Estimated by a model fitted to DFT

Calculations on the vanadium–vacancy pair moving on the carbon sublattice in 3C-SiC (singly negative) with surrogate r2SCAN yield a migration barrier of 4.66 eV. With estimated r2SCAN, we obtain for Ge interstitial [0] in TiO2 (I41/amd) (anatase) an activation energy for migration of 0.97 eV. With ML-estimated r2SCAN, we obtain for Cr in interstitial configuration in the +2 charge state in HfO2 (monoclinic) a migration enthalpy of 2.96 eV.